## amorphous SiO2/HfO2 with an oxide layer of 50% Be and 50% P
ML-r²SCAN results
remark: a learned potential made the glass; this method failed a lab check; the HfO2 is largely crystalline
shift in threshold voltage: -0.133 V

## amorphous SiO2/HfO2 with a mixed-oxide dipole layer (75% H, 25% Ac)
ML-r²SCAN results
remark: a learned potential made the glass; this method failed a lab check; the HfO2 is largely crystalline
shift in threshold voltage: -0.602 V

## amorphous SiO2/HfO2 with a mixed-oxide dipole layer (50% Hg, 50% Zr)
ML-r²SCAN results
remark: a learned potential made the glass; this method failed a lab check; the HfO2 is largely crystalline
shift in threshold voltage: -0.564 V

## amorphous SiO2/HfO2 with a mixed-oxide dipole layer (50% Be, 50% Y)
ML-r²SCAN results
remark: a learned potential made the glass; this method failed a lab check; the HfO2 is largely crystalline
shift in threshold voltage: -0.192 V

## (Dy,In)Ox-inserted amorphous SiO2/HfO2 at a cation dose of 3.6×10¹⁴ cm⁻² (50% Dy, 50% In)
ML-r²SCAN results
remark: a learned potential made the glass; this method failed a lab check; the HfO2 is largely crystalline
shift in threshold voltage: -0.249 V

## amorphous SiO2/HfO2 with a mixed-oxide dipole layer (75% Na, 25% Ni)
ML-r²SCAN results
remark: a learned potential made the glass; this method failed a lab check; the HfO2 is largely crystalline
shift in threshold voltage: -1.475 V

## amorphous SiO2/HfO2 with a mixed-oxide dipole layer (75% Ac, 25% Rb)
ML-r²SCAN results
remark: a learned potential made the glass; this method failed a lab check; the HfO2 is largely crystalline
shift in threshold voltage: -0.961 V

## amorphous SiO2/HfO2 with a mixed-oxide dipole layer (75% Ga, 25% Na)
ML-r²SCAN results
remark: a learned potential made the glass; this method failed a lab check; the HfO2 is largely crystalline
shift in threshold voltage: -0.476 V

## amorphous SiO2/HfO2 with a mixed-oxide dipole layer (75% Sr, 25% Ac)
ML-r²SCAN results
remark: a learned potential made the glass; this method failed a lab check; the HfO2 is largely crystalline
shift in threshold voltage: -1.047 V

## amorphous SiO2/HfO2 with a mixed-oxide dipole layer (50% Ca, 50% Sm)
ML-r²SCAN results
remark: a learned potential made the glass; this method failed a lab check; the HfO2 is largely crystalline
shift in threshold voltage: -0.722 V

## amorphous SiO2/HfO2 with a mixed-oxide dipole layer (75% Ta, 25% Te)
ML-r²SCAN results
remark: a learned potential made the glass; this method failed a lab check; the HfO2 is largely crystalline
shift in threshold voltage: -0.527 V

## amorphous SiO2/HfO2 with a mixed-oxide dipole layer (75% Ag, 25% Al)
ML-r²SCAN results
remark: a learned potential made the glass; this method failed a lab check; the HfO2 is largely crystalline
shift in threshold voltage: -0.799 V

## amorphous SiO2/HfO2 with a mixed-oxide dipole layer (75% Ca, 25% Tc)
ML-r²SCAN results
remark: a learned potential made the glass; this method failed a lab check; the HfO2 is largely crystalline
shift in threshold voltage: -0.674 V

## amorphous SiO2/HfO2 with a mixed-oxide dipole layer (50% La, 50% Hg)
ML-r²SCAN results
remark: a learned potential made the glass; this method failed a lab check; the HfO2 is largely crystalline
shift in threshold voltage: -0.762 V

## amorphous SiO2/HfO2 with a mixed-oxide dipole layer (75% Ta, 25% Dy)
ML-r²SCAN results
remark: a learned potential made the glass; this method failed a lab check; the HfO2 is largely crystalline
shift in threshold voltage: -0.148 V

## amorphous SiO2/HfO2 with a mixed-oxide dipole layer (75% Yb, 25% Y)
ML-r²SCAN results
remark: a learned potential made the glass; this method failed a lab check; the HfO2 is largely crystalline
shift in threshold voltage: -0.297 V